Compound & Theory & Remark & Static dielectric constant \\
\hline
non-crystalline H-O-N-Co (16 at.% O, 16 at.% N and 14 at.% Co, balance H, ρ = 1.831 g/cm³) & ML-r2SCAN & a learned potential made the glass & 6.9 \\
amorphous Zr41Al33Si16In10 oxide & ML-r2SCAN & a learned potential made the glass & 14 \\
non-crystalline Co-Si-N-H (32 at.% Si, 32 at.% N and 4 at.% H, balance Co, ρ = 2.179 g/cm³) & ML-r2SCAN & a learned potential made the glass & 12 \\
non-crystalline Ge-Sb-Se-S (22 at.% Sb, 19 at.% Se and 10 at.% S, balance Ge) & ML-r2SCAN & a learned potential made the glass & 26 \\